Properties predicted by machine learning for real and hypothetical materials (not calculations):

ML-r²SCAN run on Ga2MnSr (space group Pmm2, #25) finished: absorptive part of the interband relative permittivity at 1 eV = 26
ML-r²SCAN run on Sn4In6Ba (space group P-6m2, #187) finished: absorptive part of the interband relative permittivity at 1 eV = 69
ML-r²SCAN run on Fe2Y2Si (space group Immm, #71) finished: absorptive part of the interband relative permittivity at 1 eV = 32
ML-r²SCAN run on V4Ni2O9 (space group P-3c1, #165) finished: absorptive part of the interband relative permittivity at 1 eV = 6